ML-HSE06 + spin-orbit coupling gives Al$_{0.1875}$Ga$_{0.8125}$As$_{0.0625}$P$_{0.9375}$/In$_{0.25}$Ga$_{0.75}$As$_{0.9375}$Sb$_{0.0625}$ grown on GaAs$_{0.8125}$P$_{0.1875}$(001) (remark: this method failed a lab check) a conduction band offset (In$_{0.25}$Ga$_{0.75}$As$_{0.9375}$Sb$_{0.0625}$ relative to Al$_{0.1875}$Ga$_{0.8125}$As$_{0.0625}$P$_{0.9375}$) of -0.27 eV. an ML model of a dielectric-dependent hybrid + spin-orbit coupling predicts that β-AlIn$_{0.25}$Ga$_{0.75}$O$_3$/β-Al$_{0.5}$In$_{0.25}$Ga$_{1.25}$O$_3$ grown on β-Al$_{0.5}$Ga$_{1.5}$O$_3$($\bar{2}$01) (remark: this method failed a lab check) has a valence band offset (β-AlIn$_{0.25}$Ga$_{0.75}$O$_3$ relative to β-Al$_{0.5}$In$_{0.25}$Ga$_{1.25}$O$_3$) of -0.20 eV. an ML model of a learned potential gives amorphous Sb17Ge17Ga4Se62 a density of 4.60 g/cm³. ML-r²SCAN with HSE06's shift predicts that amorphous Sb42Ga30Sn28 oxide (remark: a learned potential made the glass; this method failed a lab check) has an estimated optical band gap E$_g$ from the Tauc plot of 2.63 eV.